Machine-learning estimates, not calculations

According to surrogate r2SCAN, migration of interstitial Co in Cu2O in Pn-3m (cuprite, charge +1) has a diffusion barrier of 0.7 eV.

At the surrogate r2SCAN level, diffusing Ge interstitials in charge state 0 in rhombohedral LaAlO3 shows a migration barrier of 1.06 eV.

According to ML-r2SCAN, Nb-site Re with an adjacent Nb vacancy in Nb in Im-3m (bcc) has a kinetic barrier to long-range diffusion of 1.79 eV.

According to estimated HSE06, diffusing F interstitials [+1] in TiO2 in P42/mnm (rutile) has a kinetic barrier to long-range diffusion of 2.03 eV.

At the surrogate HSE06 level, the Fe interstitial in the 0 charge state in HfO2 in P21/c (monoclinic) shows a migration barrier of 2.3 eV.

At the estimated r2SCAN level, Te on interstitial sites in the +2 charge state in ZnO in P63mc (wurtzite) shows a migration energy of 0.85 eV.

At the surrogate HSE06 level, the Sn interstitial [+4] in YF3 in Pnma (orthorhombic) shows a migration enthalpy of 2.06 eV.

According to ML-estimated r2SCAN, Sr hopping via vacancies in BeO in P63mc (wurtzite, on Be's site, paired with a vacancy of Be, charge -2) has a kinetic barrier to long-range diffusion of 2.42 eV.